crystal & functional & remark & result \\
\hline
junction between gallium arsenide and GaAsP (31.25% P), coherently strained to (110)-oriented In0.25Ga0.75P & ML-HSE06 + SOC & this method failed a lab check & VBM of GaAs relative to GaAs0.6875P0.3125 0.22 eV \\
junction between In0.125Al0.3125Ga0.5625As and AlAsP (18.75% P), coherently strained to (110)-oriented GaAs & ML-HSE06 + SOC & this method failed a lab check & VBM of In0.125Al0.3125Ga0.5625As relative to AlAs0.8125P0.1875 0.55 eV \\
junction between SiGe (25% Ge) and SiGe (75% Ge), coherently strained to (001)-oriented GaSb & ML-HSE06 + SOC & this method failed a lab check & VBM of Si0.75Ge0.25 relative to Si0.25Ge0.75 -0.21 eV \\
AlAs0.1875P0.8125/Sn on Al0.375Ga0.625P(001) & ML-HSE06 + SOC & this method failed a lab check & VBM of AlAs0.1875P0.8125 relative to Sn -1.82 eV \\